Calculated results with some random noise added

According to approximate HSE06, Mg at a site normally held by Zr in the first coordination shell of the Mg-on-Zr substitution in monoclinic ZrO2 (remark: the host may rearrange around Mg_Zr–Mg_Zr(0)) has a stabilization energy of the pair in Mg_Zr(0) + Mg_Zr(0) → Mg_Zr–Mg_Zr(0) of 1.41 eV.
According to approximate HSE06, the 1NN complex of F occupying one O site with substitutional C on the O site in α-quartz SiO2 (remark: C_O–F_O(+1) has rearranged away from the named sites) has a binding energy of the pair in charge state +1 of 0.6 eV.
According to approximate HSE06, Ca on the Al sublattice and Y on the Al sublattice side by side in α-Al2O3 has a charge-conserving binding energy for Ca_Al(+1) + Y_Al(0) → Ca_Al–Y_Al(+1) of 0.43 eV.
According to approximate HSE06, the Al_Hf-La_Hf pair in HfO2 in Pca21 has a binding energy (positive if they attract) (Fermi level at the conduction band's bottom) of 0.22 eV.
According to approximate HSE06, S on C's site next to vanadium (V, which isn't a vacancy) on Si's site in 4H-SiC in P63mc has a pairing energy (> 0 is attractive) for S_C^{1+} + vanadium_Si^{1-} → (S_C–vanadium_Si)^{0} of 2.24 eV.
At the approximate HSE06 level, Be on Ga's site next to F on N's site in wurtzite GaN shows an association energy for Be_Ga(-1) + F_N(0) → Be_Ga–F_N(-1) of 1.11 eV.
At the approximate HSE06 level, one N atom in place of a host O atom in the first coordination shell of substitutional In on the Ga site in beta-Ga2O3 in C2/m shows a binding energy of the complex formed via In_Ga(0) + N_O(-1) → In_Ga–N_O(-1) of 0.38 eV.
According to approximate HSE06, Nb on Mo's site next to a vacancy of S in bulk 2H-MoS2 has a binding energy at E_F = the valence band's top of 0.21 eV.